Estimates from a network trained on simulations for possibly hypothetical materials.

Formula & Space group & Method & Remark & Result \\
\hline
Rh(111) coating on WO$_{2}$(100) & - & ML-r2SCAN+rVV10 & this method failed a lab check & work of separation (WoS) 2.28 J/m2 \\
Na$_{16}$Ta$_{2}$ON$_{8}$ & R$\bar{3}$ & ML-r²SCAN & without LO-TO splitting & highest Γ-point phonon frequency 771 1/cm \\
Ni-B glass (25 at.% B, balance Ni) & - & ML-r²SCAN & a learned potential made the glass & ΔE$_{f}$ -0.11 eV atom⁻¹ \\
Rh(111) on Ti-ended Ti2AlN(0001) (211 MAX structure) & - & ML-r2SCAN+rVV10 & this method failed a lab check & work of separation (WoS) 6.41 J/m2 \\